Approximate values from a learned model for real and hypothetical materials (not simulated directly):

When LaAl0.75Sc0.25O3/KTa0.25Nb0.75O3 on SrTiO3(001) is calculated with an ML model of a dielectric-dependent hybrid with spin–orbit coupling (remark: this method failed a lab check), the hole barrier from the first layer into the second is 0.02 eV.
We ran an ML model of a dielectric-dependent hybrid with spin–orbit coupling on KNbO3/Ba0.5Ca0.5TiO3 on Ba0.5Pb0.5SnO3(001) (remark: this method failed a lab check) and found that its hole barrier from the first layer into the second is 0.03 eV.
We ran an ML model of a dielectric-dependent hybrid with spin–orbit coupling on KxAg1−xNbO3 (x = 0.5)/CaHfO3, coherently strained to (001)-oriented KTaO3 (remark: this method failed a lab check) and found that its hole barrier from the first layer into the second is 0.75 eV.
When AgTaxNb1−xO3 (x = 0.25)/SrZrO3, coherently strained to (001)-oriented SrTiO3 is calculated with an ML model of a dielectric-dependent hybrid with spin–orbit coupling (remark: this method failed a lab check), the hole barrier from the first layer into the second is 1.22 eV.
When AgNbO3/SrTiO3 on Ca0.5Pb0.5SnO3(001) is calculated with an ML model of a dielectric-dependent hybrid with spin–orbit coupling (remark: this method failed a lab check), the hole barrier from the first layer into the second is 0.44 eV.
When PbZr0.25Sn0.75O3/CaSnO3 on PbZr0.25Sn0.75O3(001) is calculated with an ML model of a dielectric-dependent hybrid with spin–orbit coupling (remark: this method failed a lab check), the hole barrier from the first layer into the second is 1.18 eV.
When β-(AlxGa1−x)2O3 (x = 0.25)/β-(AlxGa1−x)2O3 (x = 0.625), coherently strained to (−201)-oriented β-Al0.5Ga1.5O3 is calculated with an ML model of a dielectric-dependent hybrid with spin–orbit coupling (remark: this method failed a lab check), the hole barrier from the first layer into the second is 0.26 eV.
We ran an ML model of a dielectric-dependent hybrid with spin–orbit coupling on CaSnO3/BaxSr1−xTiO3 (x = 0.5), coherently strained to (001)-oriented LSAT (remark: this method failed a lab check) and found that its hole barrier from the first layer into the second is -1.14 eV.
When BaxPb1−xZrO3 (x = 0.5)/CaxPb1−xTiO3 (x = 0.5), coherently strained to (001)-oriented LaGaO3 is calculated with an ML model of a dielectric-dependent hybrid with spin–orbit coupling (remark: this method failed a lab check), the hole barrier from the first layer into the second is -0.55 eV.
When β-Al0.75In0.5Ga0.75O3/β-(AlxGa1−x)2O3 (x = 0.25), coherently strained to (001)-oriented β-Al0.5In0.25Ga1.25O3 is calculated with an ML model of a dielectric-dependent hybrid with spin–orbit coupling (remark: this method failed a lab check), the hole barrier from the first layer into the second is 0.06 eV.
We ran an ML model of a dielectric-dependent hybrid with spin–orbit coupling on LaAl0.5Y0.5O3/SrHfO3 on Sr0.5Ca0.5TiO3(001) (remark: this method failed a lab check) and found that its hole barrier from the first layer into the second is 0.39 eV.
We ran an ML model of a dielectric-dependent hybrid with spin–orbit coupling on β-(AlxGa1−x)2O3 (x = 0.625)/β-Ga2O3, coherently strained to (001)-oriented β-Ga2O3 (remark: this method failed a lab check) and found that its hole barrier from the first layer into the second is -0.18 eV.
We ran an ML model of a dielectric-dependent hybrid with spin–orbit coupling on SrxPb1−xTiO3 (x = 0.5)/BaZrxTi1−xO3 (x = 0.5), coherently strained to (001)-oriented Ba0.5Pb0.5TiO3 (remark: this method failed a lab check) and found that its hole barrier from the first layer into the second is 1.12 eV.
We ran an ML model of a dielectric-dependent hybrid with spin–orbit coupling on BaSnO3/CaSnO3 on LaScO3(001) (remark: this method failed a lab check) and found that its hole barrier from the first layer into the second is 0.11 eV.
We ran an ML model of a dielectric-dependent hybrid with spin–orbit coupling on β-Ga2O3/β-In0.5Ga1.5O3 on β-In0.5Ga1.5O3(010) (remark: this method failed a lab check) and found that its hole barrier from the first layer into the second is 0.05 eV.
When β-Al0.25In0.25Ga1.5O3/β-(InxGa1−x)2O3 (x = 0.125), coherently strained to (010)-oriented β-Al1.25In0.25Ga0.5O3 is calculated with an ML model of a dielectric-dependent hybrid with spin–orbit coupling (remark: this method failed a lab check), the hole barrier from the first layer into the second is 0.05 eV.
When LaLuO3/K0.5Ag0.5NbO3 on SrZr0.5Hf0.5O3(001) is calculated with an ML model of a dielectric-dependent hybrid with spin–orbit coupling (remark: this method failed a lab check), the hole barrier from the first layer into the second is -0.15 eV.
When SrxCa1−xTiO3 (x = 0.5)/SrSnO3, coherently strained to (001)-oriented LaLuO3 is calculated with an ML model of a dielectric-dependent hybrid with spin–orbit coupling (remark: this method failed a lab check), the hole barrier from the first layer into the second is 0.94 eV.
When BaSnO3/Ba0.5Sr0.5TiO3 on La0.5Y0.5AlO3(001) is calculated with an ML model of a dielectric-dependent hybrid with spin–orbit coupling (remark: this method failed a lab check), the hole barrier from the first layer into the second is -0.91 eV.
When KTaO3/BaxSr1−xTiO3 (x = 0.5), coherently strained to (001)-oriented PbHfO3 is calculated with an ML model of a dielectric-dependent hybrid with spin–orbit coupling (remark: this method failed a lab check), the hole barrier from the first layer into the second is -0.25 eV.
We ran an ML model of a dielectric-dependent hybrid with spin–orbit coupling on β-Al0.75In0.5Ga0.75O3/β-(InxGa1−x)2O3 (x = 0.25), coherently strained to (001)-oriented β-Al0.5In0.25Ga1.25O3 (remark: this method failed a lab check) and found that its hole barrier from the first layer into the second is -0.04 eV.
We ran an ML model of a dielectric-dependent hybrid with spin–orbit coupling on β-In0.25Ga1.75O3/β-Al0.5In0.5GaO3 on β-Al0.75In0.5Ga0.75O3(001) (remark: this method failed a lab check) and found that its hole barrier from the first layer into the second is -0.17 eV.
When β-Ga2O3/β-AlxIn1−xGaO3 (x = 0.5), coherently strained to (−201)-oriented β-Al1.25Ga0.75O3 is calculated with an ML model of a dielectric-dependent hybrid with spin–orbit coupling (remark: this method failed a lab check), the hole barrier from the first layer into the second is -0.47 eV.
We ran an ML model of a dielectric-dependent hybrid with spin–orbit coupling on Ca0.5Pb0.5Zr0.5Hf0.5O3/SrxPb1−xHfO3 (x = 0.5), coherently strained to (001)-oriented Sr0.5Pb0.5Hf0.5Sn0.5O3 (remark: this method failed a lab check) and found that its hole barrier from the first layer into the second is 0.15 eV.
We ran an ML model of a dielectric-dependent hybrid with spin–orbit coupling on β-Al1.25In0.5Ga0.25O3/β-Al0.25In0.5Ga1.25O3, coherently strained to (−201)-oriented β-In0.25Ga1.75O3 (remark: this method failed a lab check) and found that its hole barrier from the first layer into the second is -0.30 eV.
When NaTaO3/LaAlxY1−xO3 (x = 0.75), coherently strained to (001)-oriented LaAlO3 is calculated with an ML model of a dielectric-dependent hybrid with spin–orbit coupling (remark: this method failed a lab check), the hole barrier from the first layer into the second is -0.41 eV.
We ran an ML model of a dielectric-dependent hybrid with spin–orbit coupling on La0.5Bi0.5Al0.75Sc0.25O3/NaNbO3, coherently strained to (001)-oriented SrSn0.5Ti0.5O3 (remark: this method failed a lab check) and found that its hole barrier from the first layer into the second is 0.13 eV.
We ran an ML model of a dielectric-dependent hybrid with spin–orbit coupling on AgTaO3/BaTixGe1−xO3 (x = 0.25), coherently strained to (001)-oriented GdScO3 (remark: this method failed a lab check) and found that its hole barrier from the first layer into the second is 0.43 eV.
We ran an ML model of a dielectric-dependent hybrid with spin–orbit coupling on β-Al1.25In0.5Ga0.25O3/β-Al0.75In0.25GaO3 on β-Al0.5Ga1.5O3(010) (remark: this method failed a lab check) and found that its hole barrier from the first layer into the second is -0.14 eV.
We ran an ML model of a dielectric-dependent hybrid with spin–orbit coupling on PbHfxGe1−xO3 (x = 0.25)/BaxSr1−xTiO3 (x = 0.5), coherently strained to (001)-oriented SrTiO3 (remark: this method failed a lab check) and found that its hole barrier from the first layer into the second is 0.50 eV.
When Sr0.5Pb0.5Hf0.5Sn0.5O3/KTaxNb1−xO3 (x = 0.75), coherently strained to (001)-oriented La0.5Bi0.5ScO3 is calculated with an ML model of a dielectric-dependent hybrid with spin–orbit coupling (remark: this method failed a lab check), the hole barrier from the first layer into the second is 0.64 eV.
We ran an ML model of a dielectric-dependent hybrid with spin–orbit coupling on SrxPb1−xHfO3 (x = 0.5)/KNbO3, coherently strained to (001)-oriented LaScO3 (remark: this method failed a lab check) and found that its hole barrier from the first layer into the second is 0.66 eV.